Estimates for ideal, clean interfaces

* Fm-3m HfN(100) on P63/mmc Ti2GaC(10-10): surrogate r2SCAN+rVV10 interfacial work of separation 3.09 J/m^2
* NdCd(111) (Pm-3m)/Rh(100) (Fm-3m): surrogate r2SCAN+rVV10 interfacial work of separation 4.08 J/m^2
* NdAlO<sub>3</sub>(01-12) (R-3c)/ZnGeP<sub>2</sub>(100) (I-42d): surrogate r2SCAN+rVV10 interfacial work of separation 1.46 J/m^2
* FeCo(110) (Pm-3m)/V<sub>3</sub>Ge(100) (Pm-3n): surrogate r2SCAN+rVV10 interfacial work of separation 4.29 J/m^2